Values estimated by a neural network for materials that may not exist.

crystal & space group & system & functional & remark & result \\
\hline
Sb(0001) on TiC(001) (rock salt structure) & - & - & ML-r²SCAN+rVV10 & this method failed a lab check & separation work 0.61 J m-2 \\
lanthanum tantalate & Pbcm & - & ML-PBE0 & - & static relative permittivity 52.0 \\
Rb3Ba2NaP3Au3 & P-3m1 & (01-14) surface, from the bulk band edges & ML-hybrid DFT (HSE06) & - & VBM depth below vacuum 2.93 eV \\
Ni-Fe-W metallic glass (24 at.% Fe and 17 at.% W, balance Ni) & - & - & ML-DFT (r2SCAN) & a learned potential made the glass; the modulus is about 15% above a fully relaxed glass's & Young modulus 152 GPa \\
Mg$_{31}$NbC$_{48}$ & Cm & - & ML-r²SCAN+rVV10 & - & average linear thermal expansivity at T = 300 K 7.5 ×10⁻⁶ K⁻¹ \\
Mg$_{3}$BeS$_{4}$ & P$\bar{4}$3m & sulfur-on-beryllium antisite defect (SBe) & ML-hybrid DFT (HSE06) & further charges may be stable & E(0/1-) - E$_{VBM}$ 2.40 eV \\
tungsten & Im$\bar{3}$m & isolated Si solute atom & ML-DFT (r2SCAN) & - & E$_{sol}$ relative to the pure solute element 0.53 eV \\
CoPd & Cmcm & - & ML-DFT (PBEsol) & - & resistivity ρ at 300 K 3.23 μΩ-cm \\
SmCu2O4 & I41/a & Cu and Sm on each other's sites, charge: 0 & ML-DFT (r2SCAN) & - & E$_{f}$ (close antisite pair) 3.82 eV \\
amorphous zinc magnesium tungsten oxide (Zn$_{0.57}$Mg$_{0.27}$W$_{0.16}$O$_{1.32}$) & - & - & ML-DFT (r2SCAN) & a learned potential made the glass & static dielectric constant ε$_{0}$ 13.3 \\
magnesium antimonate (101) deposited on Ca$_{4}$P$_{2}$O (001) & - & - & ML-r²SCAN+rVV10 with HSE06 band edges & - & ΔE$_{v}$ (MgSb$_{2}$O$_{6}$ relative to Ca$_{4}$P$_{2}$O) -2.98 eV \\
CaCrCuSe$_{2}$S & Cmcm & (1 0 0) face, from the bulk band edges & ML-DFT (r2SCAN) & - & VBM depth below vacuum 4.74 eV \\
K$_{2}$Dy$_{4}$Cu$_{4}$S$_{9}$ & C2/m & sulfur vacancy (VS), under the most favorable growth conditions for the defect & ML-r²SCAN+rVV10 with HSE06 band edges & further charges may be stable & midgap formation energy 2.79 eV \\
Y$_{27}$GaB$_{53}$ & P$\bar{6}$m2 & - & ML-DFT (r2SCAN) & - & predicted energy gap 0.00 eV \\
Hf$_{2}$SiO$_{6}$ & P4$_{2}$/mnm & (2 1 1) face & ML-r²SCAN+rVV10 & - & VBM depth below vacuum 7.33 eV \\
amorphous phosphorus niobium titanium oxide (P$_{0.64}$Nb$_{0.18}$Ti$_{0.18}$O$_{2.41}$) & - & - & ML-DFT (r2SCAN) & a learned potential made the glass & static dielectric constant ε$_{0}$ 10.5 \\